MgTiNi₂As₂ is characterized by an ML-estimated elastic modulus E of 180 GPa.